Cu2CoSiS4 (Pmn21, No. 31), S-on-Cu antisite defect (SCu)
functional: ML-DFT-HSE06
remark: further charges may be stable
ε(0/+) − Ev: 0.49 eV

In2ZrBr2Cl4 (C2/m)
functional: ML-r2SCAN+rVV10
hole effective mass mh*: 1.23 m_0

Mn2WO4 (C2/c, No. 15)
functional: ML-DFT-HSE06
estimated VBM–CBM gap: 1.56 eV

Sc2ZrN3 (C2/m, No. 12)
functional: ML-DFT (LDA)
shear elastic modulus: 180 GPa

CuAl on AlGaN2(10-10)
functional: ML-DFT-r2SCAN
energy per unit interface area: 0.99 J m⁻²

Ga2Co3Cu3 (Pm-3m, No. 221)
functional: ML-DFT-PBEsol
electrical resistivity at 300 K: 10.4 μΩ·cm

Rb2SiCl5F (I4mm, No. 107)
functional: ML-r2SCAN+rVV10
estimated VBM–CBM gap: 4.15 eV

rhombohedral RbLuS2(0001) on orthorhombic BiCuS2(100), lattice match 2
functional: ML-r2SCAN+rVV10 with HSE06 band edges
valence band lineup (film measured from the substrate): 0.56 eV

CuNiF4 (Cmmm)
functional: ML-r2SCAN+U
CBM effective mass: 3.0 m_0

NpGaBi2 (P6/mmm, No. 191), neutral vacant Bi site (VBi), Bi-rich
functional: ML-r2SCAN+rVV10
defect formation energy: 1.26 eV

Y3BeInS7 (10-10) surface (P63, No. 173), from the bulk band edges
functional: ML-DFT-HSE06
ionization energy: 6.23 eV

NaTlPtO4 (P1, No. 1)
functional: ML-DFT-r2SCAN
shear elastic modulus: 39.8 GPa

Al3GaRe4Ge4 (01-12) surface (P-3m1, No. 164)
functional: an ML model of the study of adsorption in HSE06 (starting from r2SCAN+rVV10's structures)
HSE06 adsorption energy of O: -0.94 eV

TaMg5 (010) surface (P2/c, No. 13)
functional: ML-r2SCAN+rVV10
E_surf: 0.99 J m⁻²

Fr2KRuF6 (Fm-3m, No. 225)
functional: ML-DFT-r2SCAN
remark: without LO-TO splitting
maximum zone-center phonon frequency (no LO-TO splitting): 535 cm⁻¹

LiLu2(CN2)2F3 (C2/c), neutral C vacancy, C-rich
functional: ML-DFT-r2SCAN
defect formation energy: 3.36 eV

non-crystalline Si0.91Ti0.09O0.286N1.143
functional: ML-r2SCAN+rVV10
remark: a learned potential made the glass
formation energy: -1.46 eV per atom

KCuPO4 (P21)
functional: ML-DFT-r2SCAN
hole effective mass mh*: 10.9 m_0

Ti3V3Ga2 (110) surface (Fm-3m, No. 225)
functional: ML-DFT-r2SCAN
E_surf: 2.04 J m⁻²

β-Al0.25In0.5Ga1.25O3/β-In0.5Al1.5O3 heterojunction, (010) orientation, at the in-plane lattice constant of β-Ga2O3
functional: an ML model of a dielectric-dependent hybrid + SOC
remark: this method failed a lab check
conduction band lineup (second layer measured from the first layer): 1.13 eV

Ga7P7H3F3 (Cm)
functional: ML-DFT-HSE06
estimated VBM–CBM gap: 2.50 eV

gallium telluride (P63/mmc, No. 194), substitutional F on the Te site (FTe), in the growth that favours it most
functional: ML-r2SCAN+rVV10 with HSE06 band edges
remark: further charges may be stable
formation energy with the Fermi level at midgap: 1.60 eV

Sc2Pt2SbAs (Pm, No. 6)
functional: ML-DFT-r2SCAN
CBM effective mass: 0.213 m_0

Cs5K5Br4Cl2O2 (100) surface (P-1, No. 2)
functional: ML-r2SCAN+rVV10
ionization energy: 2.84 eV

Hf2Zn (I4/mmm, No. 139)
functional: ML-DFT-r2SCAN
electrical resistivity at 300 K: 31.2 μΩ·cm

non-crystalline 64B2O3·31P2O5·5K2O
functional: ML-r2SCAN+rVV10
remark: a learned potential made the glass
elastic modulus: 39.5 GPa

CaRu2C2 (Fddd, No. 70)
functional: ML-r2SCAN, quasi-harmonic to first order
direction-averaged linear expansion coefficient αL(300 K) computed with the r2SCAN functional: 5.7 ppm/°C

cubic ScNi2(111) on top of GaSe(0001) [P63/mmc]
functional: ML-r2SCAN+rVV10
remark: this method failed a lab check
work of separation W_sep: 1.35 J m⁻²

V2Ni5Pt2 (P-1, No. 2)
functional: ML-DFT-r2SCAN
formation energy: -0.25 eV per atom

NiBe4S8 (C2/m), (20-1) surface
functional: ML-DFT-r2SCAN
E_vac − EF: 6.02 eV

BeCd2SnP8O25 (P-1)
functional: ML-r2SCANh
total (electronic + ionic) dielectric constant: 5.81

Ba3Ag2Sn7 (Cmmm)
functional: ML-DFT-r2SCAN
estimated VBM–CBM gap: 0.00 eV